A fitted model's guesses for materials that may not exist

Within ML-r2SCAN+rVV10, non-crystalline (In2O3)0.67(Y2O3)0.28(Al2O3)0.05 (remark: a learned potential made the glass) is found to have a material density of 6.2 g/cm3.

non-crystalline (Al2O3)0.757(HfO2)0.198(La2O3)0.045 was studied in ML-r2SCAN+rVV10 (remark: a learned potential made the glass), where its material density equals 4.3 g/cm3.

Within ML-r2SCAN+rVV10, non-crystalline (Ta2O5)0.364(SiO2)0.485(Y2O3)0.152 (remark: a learned potential made the glass) is found to have a material density of 5.7 g/cm3.

Within ML-r2SCAN+rVV10, non-crystalline (B2O3)0.339(Ga2O3)0.241(Al2O3)0.205(CaO)0.214 (remark: a learned potential made the glass) is found to have a material density of 3.2 g/cm3.

Within ML-r2SCAN+rVV10, non-crystalline Zr0.91Al0.09O0.121N1.223 (remark: a learned potential made the glass) is found to have a material density of 5.4 g/cm3.

Within ML-r2SCAN+rVV10, non-crystalline (Y2O3)0.697(Al2O3)0.138(ZrO2)0.165 (remark: a learned potential made the glass) is found to have a material density of 4.9 g/cm3.

non-crystalline (HfO2)0.847(SiO2)0.133(La2O3)0.02 was studied in ML-r2SCAN+rVV10 (remark: a learned potential made the glass), where its material density equals 8.4 g/cm3.

amorphous Fe62P12Al12Hf14 was studied in ML-r²SCAN (remark: a learned potential made the glass), where its material density equals 8.2 g/cm3.

non-crystalline Si0.86La0.14O0.828N0.734 was studied in ML-r2SCAN+rVV10 (remark: a learned potential made the glass), where its material density equals 3.4 g/cm3.

non-crystalline Si0.67Al0.33O1.335N0.334 was studied in ML-r2SCAN+rVV10 (remark: a learned potential made the glass), where its material density equals 2.7 g/cm3.

non-crystalline Hf0.98Mg0.02O0.792N0.792 was studied in ML-r2SCAN+rVV10 (remark: a learned potential made the glass), where its material density equals 10.0 g/cm3.

Within ML-r²SCAN, non-crystalline W52Ti11N37 (remark: a learned potential made the glass) is found to have a material density of 13.9 g/cm3.

a-Al₀.₅₄La₀.₄₆O₀.₄₄N₀.₇₁ was studied in ML-r2SCAN+rVV10 (remark: a learned potential made the glass), where its material density equals 5.0 g/cm3.

non-crystalline (SiO2)0.682(Al2O3)0.117(BaO)0.201 was studied in ML-r2SCAN+rVV10 (remark: a learned potential made the glass), where its material density equals 3.1 g/cm3.

amorphous Si36W32Zr18Mg14 oxide was studied in ML-r2SCAN+rVV10 (remark: a learned potential made the glass), where its material density equals 4.3 g/cm3.

non-crystalline (MgO)0.598(SiO2)0.371(P2O5)0.031 was studied in ML-r2SCAN+rVV10 (remark: a learned potential made the glass), where its material density equals 2.8 g/cm3.

Within ML-r2SCAN+rVV10, non-crystalline Ga21As26Te16S37 (remark: a learned potential made the glass) is found to have a material density of 4.2 g/cm3.

Within ML-r2SCAN+rVV10, amorphous Ta52Pb31Hf17 oxide (remark: a learned potential made the glass) is found to have a material density of 8.2 g/cm3.

Within ML-r2SCAN+rVV10, non-crystalline (Nb2O5)0.681(SiO2)0.319 (remark: a learned potential made the glass) is found to have a material density of 3.8 g/cm3.

Within ML-r2SCAN+rVV10, amorphous Al79La21 oxide (remark: a learned potential made the glass) is found to have a material density of 4.0 g/cm3.

Within ML-r2SCAN+rVV10, non-crystalline Ga13As6Te81 (remark: a learned potential made the glass) is found to have a material density of 5.5 g/cm3.

Within ML-r2SCAN+rVV10, non-crystalline Si0.82Al0.18O1.296N0.409 (remark: a learned potential made the glass) is found to have a material density of 2.6 g/cm3.

amorphous Ga36S64 was studied in ML-r2SCAN+rVV10 (remark: a learned potential made the glass), where its material density equals 3.3 g/cm3.

non-crystalline Bi5S95 was studied in ML-r2SCAN+rVV10 (remark: a learned potential made the glass), where its material density equals 2.3 g/cm3.

Within ML-r²SCAN, a-Fe62B23C15 (remark: a learned potential made the glass) is found to have a material density of 7.0 g/cm3.

Within ML-r2SCAN+rVV10, amorphous Si33Cr15Sb7Ti45 (remark: a learned potential made the glass) is found to have a material density of 4.8 g/cm3.

non-crystalline (ZnO)0.62(La2O3)0.19(Ga2O3)0.076(WO3)0.114 was studied in ML-r2SCAN+rVV10 (remark: a learned potential made the glass), where its material density equals 6.1 g/cm3.

non-crystalline Ti0.71La0.29O1.237N0.412 was studied in ML-r2SCAN+rVV10 (remark: a learned potential made the glass), where its material density equals 4.9 g/cm3.

non-crystalline Si0.75B0.17Ca0.08O1.335N0.334 was studied in ML-r2SCAN+rVV10 (remark: a learned potential made the glass), where its material density equals 2.4 g/cm3.

non-crystalline Ga12Te25Se63 was studied in ML-r2SCAN+rVV10 (remark: a learned potential made the glass), where its material density equals 4.8 g/cm3.

Within ML-r2SCAN+rVV10, non-crystalline In5Si26Te19Se50 (remark: a learned potential made the glass) is found to have a material density of 3.9 g/cm3.

a-Co60Ti10B30 (at.%) was studied in ML-r²SCAN (remark: a learned potential made the glass), where its material density equals 7.6 g/cm3.